Estimates only: a machine-learned model predicted what each named method would give, and no value below is a calculation or measurement. Some random noise has been added.

The estimated r2SCAN prediction for the relaxed separation energy per unit area of the interface between TiAl(101) and HfO2(110) (polar orthorhombic hafnia structure) containing 2.7 Al atoms per square nanometre (remark: not checked against measurements) is 1.6 J/m².
For NiSi(210) (MnP structure) covered first with 2.9 atoms/nm² of N and then with Bi(0001) (remark: this method has passed no lab check, and failed one on pairs that react), the estimated r2SCAN+rVV10 work of adhesion (energy per area to part the interface into relaxed surfaces, leaving the impurity where the energy is lower) is about 1.0 J/m².
Property: work of adhesion (energy per area to part the interface into relaxed surfaces, leaving the impurity where the energy is lower); system: Cr(110) in contact with MnP-type NiGe(210) across an interface containing F at a dose of 1.0e15 cm^-2 (remark: this method has passed no lab check, and failed one on pairs that react); estimated r2SCAN+rVV10 value: 0.84 J/m².
If you need the work of separation (relaxed separated slabs minus the joined interface, per unit area, with the impurity on its preferred side) for Pb(111) on Ti-ended Ti2AlC(0001) (211 MAX structure) with O at a dose of 5.5e14 cm^-2 where the two meet (remark: not checked against measurements), estimated r2SCAN gives 0.9 J/m2.
Checked the estimated r2SCAN work of adhesion (energy per area to part the interface into relaxed surfaces, leaving the impurity where the energy is lower) for a film of TiN(001) on polar orthorhombic hafnia-type ZrO2(210) with 1.2e15 atoms/cm² of N at the interface (remark: not checked against measurements) and got 0.0 J/m².
Next is TiN(001) (rock salt structure) covered first with 1/4 ML of N and then with Ni(001) (remark: not checked against measurements), where estimated r2SCAN puts the relaxed work of adhesion at 1.37 J/m2.
The predicted relaxed adhesion energy (work per area to split the interface, minimized over which surface keeps the impurity) for W-ended WC(0001) (tungsten carbide structure) covered first with Si at a dose of 5.7e14 cm^-2 and then with Os(0001) (remark: this method has passed no lab check, and failed one on pairs that react), using estimated r2SCAN+rVV10, is 3.8 J/m².
The relaxed film-substrate work of separation for a film of W(110) on TaN-ended ε-Fe2N-type Ta2N(10-11) with 4.2 atoms/nm² of Zr at the interface (remark: this method has passed no lab check, and failed one on pairs that react), according to estimated r2SCAN+rVV10, is 3.6 J/m².
The predicted relaxed work of adhesion for an interface holding H at an areal density of 13.6 nm^-2 between Ba(110) and Ta2C(01-11) (anti-CdI2 structure) (remark: not checked against measurements), using estimated r2SCAN, is about 2.0 J/m2.
Checked the estimated r2SCAN+rVV10 relaxed separation work for a layer of Pt(111) on a substrate of orthorhombic perovskite-type LaInO3(001) with 1.1e15 Cr atoms per square centimetre sandwiched between them (remark: this method failed a lab check: a work of adhesion's change between two substrates) and got about 3.0 J/m².
Estimated r2SCAN+rVV10 predicts the interfacial work of separation for Cd(0001) bonded to polar orthorhombic hafnia-type HfO2(110) with 1.0e15 atoms/cm² of F in between (remark: this method failed a lab check: a work of adhesion's change between two substrates) to be 2.14 J/m2.
System: Cu(111) on B-ended aluminium diboride-type HfB2(0001) with S at 1/4 monolayer coverage where the two meet (remark: this method has passed no lab check, and failed one on pairs that react); functional: estimated r2SCAN+rVV10; interfacial work of separation: 1.76 J/m².
Result for a layer of Au(111) on a substrate of Co2Si-type Ni2Si(210) with F at a dose of 8.9e14 cm^-2 sandwiched between them (remark: this method has passed no lab check, and failed one on pairs that react), estimated r2SCAN+rVV10 level, work of separation after relaxation: 0.6 J/m2.
Density functional theory with estimated r2SCAN puts the relaxed adhesion energy (work per area to split the interface, minimized over which surface keeps the impurity) for Sr(001) on rock salt-type TiC(001) with 1/2 ML of S trapped beneath the film (remark: not checked against measurements) at 0.5 J/m2.
Method: estimated r2SCAN; property: relaxed adhesion energy (work per area to split the interface, minimized over which surface keeps the impurity); structure: the interface between Ir(111) and Ti-ended Ti2AlN(0001) (211 MAX structure) containing 13.1 atoms/nm² of S (remark: not checked against measurements); value: 0.8 J/m².
We consider C40-type TaSi2(0001) coated with Cu(001), with N at an areal density of 12.7 nm^-2 at the boundary (remark: not checked against measurements), for which the estimated r2SCAN relaxed film-substrate work of separation is about 1.3 J/m2.
For an interface holding S at an areal density of 8.4 nm^-2 between Al(001) and Ti-ended aluminium diboride-type TiB2(0001) (remark: not checked against measurements), estimated r2SCAN gives the work of separation as 0.6 J/m2.
System: a film of Cu(111) on Ga2O3(100) (β-gallia structure) with B at an areal density of 5.7 nm^-2 at the interface (remark: not checked against measurements); functional: estimated r2SCAN; interfacial work of separation (both surfaces relaxed, impurity retained by the one that binds it more strongly): 0.9 J/m2.
